Predictions of a model fitted to DFT:

ML-r2SCAN+rVV10 run on In2O3 (11−20) (corundum structure)–Ni (001) interface finished: interface distance d_int = 1.32 Å
ML-r2SCAN+rVV10 run on Os(0001) on YVO4(100) (zircon structure) finished: interface distance d_int = 1.98 Å
ML-r2SCAN+rVV10 run on Al2SiO5 (001) (andalusite type)–Ag (001) interface finished: interface distance d_int = 2.02 Å
ML-r2SCAN+rVV10 run on W2B (101) (CuAl2 type)–NiAl (110) interface finished: interface distance d_int = 1.85 Å
ML-r2SCAN+rVV10 run on Nb2O5 (110) (B-type pentoxide type)–Ag (001) interface finished: interface distance d_int = 2.15 Å
ML-r2SCAN+rVV10 run on Sb(0001) on Na2O(111) (antifluorite structure) finished: interface distance d_int = 3.05 Å
ML-r2SCAN+rVV10 run on Li2SiO3 (100) (lithium metasilicate type)–CuPd (110) interface finished: interface distance d_int = 2.26 Å
ML-r2SCAN+rVV10 run on SnO2 (110) (rutile type)–Pb (001) interface finished: interface distance d_int = 1.91 Å
ML-r2SCAN+rVV10 run on Nb2C (01−12) (anti-CdI2 type)–Os (0001) interface finished: interface distance d_int = 2.04 Å
ML-r2SCAN+rVV10 run on SiO2 (110) (rutile structure)–Zn (0001) interface finished: interface distance d_int = 2.51 Å
ML-r2SCAN+rVV10 run on PtSi (111) (MnP type)–Ni (001) interface finished: interface distance d_int = 1.57 Å
ML-r2SCAN+rVV10 run on Ag(001) on MoO3(100) (molybdite structure) finished: interface distance d_int = 1.96 Å
ML-r2SCAN+rVV10 run on Mo(110) on MoB2(01−12) (rhombohedral MoB2 structure) finished: interface distance d_int = 1.83 Å
ML-r2SCAN+rVV10 run on Mo-terminated Mo3Si (110) (A15 type)–Tl (0001) interface finished: interface distance d_int = 2.12 Å
ML-r2SCAN+rVV10 run on Au(111) on Ta2C(0001) (anti-CdI2 structure) finished: interface distance d_int = 2.24 Å
ML-r2SCAN+rVV10 run on Ca-terminated CaSnO3 (010) (orthorhombic perovskite type)–Au (111) interface finished: interface distance d_int = 2.61 Å
ML-r2SCAN+rVV10 run on Ta2O5 (100) (B-type pentoxide type)–TiN (001) interface finished: interface distance d_int = 2.08 Å
ML-r2SCAN+rVV10 run on MoSi-terminated Mo3Si (001) (A15 type)–Pt (111) interface finished: interface distance d_int = 1.86 Å
ML-r2SCAN+rVV10 run on WO3 (−101) (monoclinic tungsten trioxide type)–Zn (0001) interface finished: interface distance d_int = 2.09 Å
ML-r2SCAN+rVV10 run on BiOCl (001) (matlockite type)–Pb (001) interface finished: interface distance d_int = 3.24 Å
ML-r2SCAN+rVV10 run on Sr-terminated SrVO3 (001) (cubic perovskite type)–Hf (0001) interface finished: interface distance d_int = 2.34 Å
ML-r2SCAN+rVV10 run on GeO2 (101) (rutile structure)–Na (110) interface finished: interface distance d_int = 1.13 Å
ML-r2SCAN+rVV10 run on VSi-terminated V3Si (001) (A15 type)–Mo (110) interface finished: interface distance d_int = 2.01 Å
ML-r2SCAN+rVV10 run on MoSi2 (101) (molybdenum disilicide type)–Zn (0001) interface finished: interface distance d_int = 1.96 Å
ML-r2SCAN+rVV10 run on LiGaO2 (010) (β-NaFeO2 type)–Ga (010) interface finished: interface distance d_int = 1.69 Å
ML-r2SCAN+rVV10 run on YTaO4 (010) (M′-fergusonite type)–Cr (110) interface finished: interface distance d_int = 1.51 Å
ML-r2SCAN+rVV10 run on TiAl-terminated Ti3AlN (001) (antiperovskite type)–Rh (001) interface finished: interface distance d_int = 1.88 Å
ML-r2SCAN+rVV10 run on Nb2O5 (111) (B-type pentoxide type)–CoAl (110) interface finished: interface distance d_int = 1.37 Å
ML-r2SCAN+rVV10 run on WSi2 (101) (molybdenum disilicide type)–Re (0001) interface finished: interface distance d_int = 1.88 Å
ML-r2SCAN+rVV10 run on WSi2 (101) (molybdenum disilicide type)–Rh (111) interface finished: interface distance d_int = 1.75 Å
ML-r2SCAN+rVV10 run on O-terminated PdCoO2 (0001) (delafossite type)–K (110) interface finished: interface distance d_int = 1.82 Å
ML-r2SCAN+rVV10 run on Ti-terminated Ti3SiC2 (0001) (312 MAX type)–Pt (111) interface finished: interface distance d_int = 2.15 Å